At the ML-DFT (r2SCAN) level, B₂LaRh₁₀ (Immm) shows an ωp of 3.7 eV.

According to ML-DFT (r2SCAN), Ag₂CaSr₄ (P2₁/m) has an ωp of 2.3 eV.

At the ML-DFT (r2SCAN) level, Bi₄Hf₃Ni₇ (C2/m) shows an ωp of 2.5 eV.

According to ML-DFT (r2SCAN), In₂IrZn (P6₃/mmc) has an ωp of 5.2 eV.

According to ML-DFT (r2SCAN), Al₈Ga₄Hf₆Pd₉ (P-3m1) has an ωp of 2.9 eV.

At the ML-DFT (r2SCAN) level, CoFeSi₄ (Cmce) shows an ωp of 3.3 eV.

At the ML-DFT (r2SCAN) level, La₃N₆NbTi₂ (P-42m) shows an ωp of 3.2 eV.

According to ML-DFT (r2SCAN), Ag₂SrZr₂ (I4/mmm) has an ωp of 3.2 eV.

According to ML-DFT (r2SCAN), SrPdGa2Ge (Imm2) has an ωp of 4.9 eV.

At the ML-DFT (r2SCAN) level, Dy₁₄Ge₅Pt₂₁Te₂₀ (P-43m) shows a r2SCAN plasma frequency of 1.3 eV.

According to ML-DFT (r2SCAN), PrNi10Bi2As2 (P-43m) has an ωp of 2.7 eV.

At the ML-DFT (r2SCAN) level, Co₃Rh₂Ta (Immm) shows an ωp of 3.4 eV.

At the ML-r2SCAN, from the Fermi surface level, C₂PV₄ (Cmcm) shows a mean plasma frequency of 2.8 eV.

At the ML-DFT (r2SCAN) level, Co₃LaNi₁₂ (P4/mmm) shows an ωp of 3.8 eV.

At the ML-DFT (r2SCAN) level, Zr3CoNiPdAl3 (P-6) shows an ωp of 2.8 eV.

At the ML-r2SCAN+U level, Ca₃Hf₇O₁₃Y (P4/nmm) shows an ωp of 2.7 eV.

According to ML-DFT (r2SCAN), Li₅Te (Cmmm) has an ωp of 4.0 eV.

At the ML-DFT (r2SCAN) level, CrIr₁₀Mn₃Ru₂ (Pbam) shows an ωp of 3.8 eV.

According to ML-DFT (r2SCAN), Au₃Zn₅ (P4/nmm) has an ωp of 7.7 eV.

According to ML-DFT (r2SCAN), In₂Pt₂RuSc₃Sn (Amm2) has an ωp of 3.0 eV.

According to ML-DFT (r2SCAN), Fe₃Mo₃Pt₁₂Ta₄W₂ (P-6m2) has an ωp of 2.7 eV.

At the ML-DFT (r2SCAN) level, As₂CuLa (P4/nmm) shows an ωp of 4.9 eV.

At the ML-DFT (r2SCAN) level, CuLa₃Pd₂ (P4/mmm) shows an ωp of 4.9 eV.

According to ML-DFT (r2SCAN), Cr₅Rh (Pc) has an ωp of 1.9 eV.